A fitted model's guesses for real and hypothetical materials (not simulated directly).

Task: estimate the ML-r2SCAN with HSE06 band edges result for Zn on Sb's site in InSbO4 in P21/c (in the growth that favours it most) (remark: further charges may be stable).
Answer: formation energy for E_F in the middle of the band gap 5.22 eV